Machine-learning estimates, not calculations

When Pnma PdSi(101) on I4/mmm Pt2Si(101) is calculated with ML-r²SCAN+rVV10, the work of interfacial separation is 2.5 J/m^2. When cubic ZrRu (100)/cubic GaSb (110) is calculated with ML-r²SCAN+rVV10 (remark: this method failed a lab check: work of separation), the work of interfacial separation is 2.9 J/m^2. We ran ML-r²SCAN+rVV10 on Fm-3m ThSe(100) on P63/mmc Ti3Al(10-10) and found that its work of interfacial separation is 2.2 J/m^2. When Fm-3m Cu(110) on Pnnm Zr2Se(010) is calculated with ML-r²SCAN+rVV10, the work of interfacial separation is 2.8 J/m^2. When the Sr-terminated SrMoO$_{3}$ (001)/Ce (001) interface is calculated with ML-r²SCAN+rVV10 (remark: this method has passed no lab check, and failed one on pairs that react), the work of separation (WoS) is 1.4 J/m^2. When P-3m1 MgCl2(0001) on I-42d CuInS2(101) is calculated with ML-r²SCAN+rVV10, the work of interfacial separation is 0.2 J/m^2. We ran ML-r²SCAN+rVV10 on rhombohedral NaYS$_{2}$ (0001)/cubic TbN (100) and found that its work of interfacial separation is 0.5 J/m^2. We ran ML-r²SCAN+rVV10 on I41md NbP(001) on Pm-3n Nb3Sn(100) and found that its work of interfacial separation is 4.3 J/m^2. When P4/mmm NbRu(101) on P42/nmc ZrO2(100) is calculated with ML-r²SCAN+rVV10 (remark: this method failed a lab check: work of separation), the work of interfacial separation is 2.3 J/m^2. When cubic TiC (100)/orthorhombic PtGe$_{2}$ (110) is calculated with ML-r²SCAN+rVV10, the work of interfacial separation is 1.9 J/m^2. When cubic CoAl (111)/hexagonal Ti (0001) is calculated with ML-r²SCAN+rVV10, the work of interfacial separation is 5.4 J/m^2. We ran ML-r²SCAN+rVV10 on cubic BP (110)/cubic SiC$_{2}$N$_{4}$ (110) and found that its work of interfacial separation is 0.7 J/m^2. When Fd-3m LiGa(110) on P4/nmm LaOF(001) is calculated with ML-r²SCAN+rVV10 (remark: this method failed a lab check: work of separation), the work of interfacial separation is 0.9 J/m^2. We ran ML-r²SCAN+rVV10 on hexagonal HfB$_{2}$ (10-11)/hexagonal Mg (0001) and found that its work of interfacial separation is 2.3 J/m^2. We ran ML-r²SCAN+rVV10 on Ni(111) on OsO2(110) (rutile structure) (remark: this method has passed no lab check, and failed one on pairs that react) and found that its work of separation (WoS) is 2.5 J/m^2. When cubic TiIr$_{3}$ (110)/tetragonal CuAlS$_{2}$ (101) is calculated with ML-r²SCAN+rVV10 (remark: this method failed a lab check: work of separation), the work of interfacial separation is 2.2 J/m^2.